Estimates for ideal, clean interfaces

According to surrogate r²SCAN+rVV10, LaRu2(110) on an YPt2(110) substrate has a work of separation of 3.9 J/m².
At the surrogate r²SCAN+rVV10 level, Pm-3m FeRh(100) on I4/m Ga2Te5(121) (remark: this method failed a lab check: work of separation) shows a work of separation of 2.42 J/m².
According to surrogate r²SCAN+rVV10, TiN(100) on a Ti3AlN(110) substrate has a work of separation of 3.63 J/m².
At the surrogate r²SCAN+rVV10 level, Rh(001) bonded to Zr-ended CaZrO3(010) (remark: this method failed a lab check: a work of adhesion's change between two substrates) shows a work of separation of 1.79 J/m².
According to surrogate r²SCAN+rVV10, Fm-3m ZrC(100) on Pnma CaSnO3(100) (remark: this method failed a lab check: work of separation) has a work of separation of 1.75 J/m².
At the surrogate r²SCAN+rVV10 level, W2B(211) on a LaSF(001) substrate (remark: this method failed a lab check: work of separation) shows a work of separation of 1.85 J/m².
At the surrogate r²SCAN+rVV10 level, Fm-3m Pt(111) on R-3c GaF3(0001) (remark: this method failed a lab check: work of separation) shows a work of separation of 1.17 J/m².
According to surrogate r²SCAN+rVV10, P-3m1 NiTe2(0001) on I4/mmm In(001) has a work of separation of 0.71 J/m².
According to surrogate r²SCAN+rVV10, Mo3Ge(100) on a LuN(100) substrate (remark: this method failed a lab check: work of separation) has a work of separation of 2.5 J/m².
At the surrogate r²SCAN+rVV10 level, Cr5B3(101) on a Pd7Se2(10-1) substrate shows a work of separation of 4.13 J/m².
According to surrogate r²SCAN+rVV10, Ag2F(10-10) on an Ag3AsS3(11-20) substrate (remark: this method failed a lab check: work of separation) has a work of separation of 0.91 J/m².
At the surrogate r²SCAN+rVV10 level, ZrRh3(100) on a LaCu2(10-11) substrate shows a work of separation of 3.78 J/m².
At the surrogate r²SCAN+rVV10 level, Ta2Ni(101) on a TiSe2(0001) substrate shows a work of separation of 2.28 J/m².
At the surrogate r²SCAN+rVV10 level, PdSb2(100) on a Na2HgO2(001) substrate (remark: this method failed a lab check: work of separation) shows a work of separation of 0.4 J/m².
At the surrogate r²SCAN+rVV10 level, ScAl3(110) on a Li2AgSb(110) substrate (remark: this method failed a lab check: work of separation) shows a work of separation of 1.48 J/m².
At the surrogate r²SCAN+rVV10 level, Ca3BiN(100) on a VFeSb(110) substrate shows a work of separation of 1.61 J/m².
At the surrogate r²SCAN+rVV10 level, Mo(111) on an As(0001) substrate shows a work of separation of 2.68 J/m².
According to surrogate r²SCAN+rVV10, RuB2(001) on an Ag(100) substrate has a work of separation of 2.63 J/m².
At the surrogate r²SCAN+rVV10 level, NbIr(110) on a BaBr2(001) substrate (remark: this method failed a lab check: work of separation) shows a work of separation of 0.84 J/m².
At the surrogate r²SCAN+rVV10 level, LaS(100) on a cubic ZnS(110) substrate (remark: this method failed a lab check: work of separation) shows a work of separation of 0.76 J/m².
At the surrogate r²SCAN+rVV10 level, P4/mmm NbIr(101) on P3221 SiO2(10-10) (remark: this method failed a lab check: work of separation) shows a work of separation of 2.78 J/m².
At the surrogate r²SCAN+rVV10 level, CdTe(100) on an orthorhombic perovskite BaTiO3(100) substrate shows a work of separation of 0.59 J/m².
According to surrogate r²SCAN+rVV10, Ag2SiS3(001) on an Ag2BaGeS4(001) substrate has a work of separation of 0.58 J/m².
According to surrogate r²SCAN+rVV10, IrO2(101) on a NbB(010) substrate has a work of separation of 5.34 J/m².
According to surrogate r²SCAN+rVV10, VTc(111) on a Mo3Te4(10-11) substrate has a work of separation of 2.39 J/m².
According to surrogate r²SCAN+rVV10, Ti8C5(0001) on an Ag(111) substrate has a work of separation of 3.33 J/m².
At the surrogate r²SCAN+rVV10 level, TiIr3(110) on an AlF3(10-14) substrate (remark: this method failed a lab check: work of separation) shows a work of separation of 0.81 J/m².
At the surrogate r²SCAN+rVV10 level, P4/mmm MnAl(001) on P42/mnm TaO2(100) shows a work of separation of 2.3 J/m².
At the surrogate r²SCAN+rVV10 level, Cu3Al(021) on a TaNi3(001) substrate shows a work of separation of 4.37 J/m².
According to surrogate r²SCAN+rVV10, P4/mmm MnPt(110) on Fm-3m NiSi2(111) has a work of separation of 3.24 J/m².
At the surrogate r²SCAN+rVV10 level, PaIr3(100) on a Sb2Se3(100) substrate (remark: this method failed a lab check: work of separation) shows a work of separation of 2.71 J/m².
According to surrogate r²SCAN+rVV10, Cr(100) on a Ta(100) substrate has a work of separation of 3.51 J/m².